crystal, space group, theory, result
Ti₆As₄P₂Rh₃, R3m, ML-r²SCAN, unscreened plasma frequency 2.18 eV
nickel indium germanide Ni₈InGe₂, Immm, ML-r²SCAN, unscreened plasma frequency 3.66 eV
U₃As₄P₂, P4̄m2, ML-r²SCAN, unscreened plasma frequency 2.28 eV
Y5ZrZn6, Cmmm, ML-r²SCAN, unscreened plasma frequency 3.04 eV
Ti₆GeBi₂, P6̄2m, ML-r²SCAN, unscreened plasma frequency 1.31 eV
Mg₂MnSiGePt₆, Cmmm, ML-r²SCAN, unscreened plasma frequency 4.03 eV
calcium lanthanum iridium telluride CaLaIr₁₀Te₂, R3̄, ML-r²SCAN, unscreened plasma frequency 2.41 eV
Fe₂Ga₁₀Mg₃Y₆As, P3̄1c, ML-r²SCAN, unscreened plasma frequency 2.06 eV
ZrAg₂ intermetallic, P6/mmm, "ML-r2SCAN, from the Fermi surface", directionally averaged Drude plasma energy 5.29 eV
Pt₄Pd₂₈Zn₄Al₇Mg, C2/m, ML-r²SCAN, unscreened plasma frequency 3.57 eV
lanthanum palladium magnesium antimonide La₂PdMg₃Sb₄, P4̄m2, ML-r²SCAN, unscreened plasma frequency 3.23 eV
W₃RhMo₂V₂Ti₃Ta, R3m, ML-r²SCAN, unscreened plasma frequency 4.22 eV
PrAlSi2, P-3m1, ML-r²SCAN, unscreened plasma frequency 3.95 eV
Mn2Pd3La3, Pmmm, ML-r²SCAN, unscreened plasma frequency 2.86 eV
Hf₄NiBi₂ intermetallic, Cmcm, ML-r²SCAN, r2SCAN plasma frequency 2.71 eV
Y₁₂Ni₅Sn intermetallic, Immm, ML-r²SCAN, r2SCAN plasma frequency 1.57 eV